Output of a DFT surrogate for materials that may not exist (not first-principles results).

We ran ML-r2SCAN on Zn2Ga2Sn [I4/mmm] and found that its ω_p is 8.58 eV.
We ran ML-r2SCAN on Ti6Al17Ni36Ag3 [R3m] and found that its ω_p is 2.21 eV.
We ran ML-r2SCAN on ZnLaAl2 [Amm2] and found that its ω_p is 3.42 eV.
We ran ML-r2SCAN on LaY6Co16Si14 [Fmmm] and found that its ω_p is 2.45 eV.